These calculated values have been blurred a little, so none is exact.

At the approximate r2SCAN+rVV10 with HSE06 band edges level, the hole barrier for R-3m LiPb(11-20) on Ia-3 In2O3(110) (remark: this method failed a lab check: a barrier's change between two metals on one substrate) is about 2.2 eV.
Method: approximate r2SCAN+rVV10 with HSE06 band edges; property: hole barrier; structure: a Nb2AlC(0001) [P63/mmc]/MoTe2(0001) [P63/mmc] Schottky contact (remark: this method failed a lab check: a barrier's change between two metals on one substrate); value: about 0.8 eV.
Approximate r2SCAN with HSE06 band edges hole barrier for a film of NbAu2 on SiGe(001) (remark: this method failed its lab check): 0.04 eV.
What does approximate r2SCAN with HSE06 band edges give for the hole barrier of a film of MoNi3 on GaAs(110) (remark: this method failed its lab check)? 0.53 eV.
Q: What is the approximate r2SCAN with HSE06 band edges hole barrier for TaSi2 on InP(110) (remark: this method failed a lab check: a barrier's change between two contacts on one III–V crystal; this method failed a lab check: a barrier's change between two nitrides or other such compounds on Si or Ge)? A: 1.15 eV.
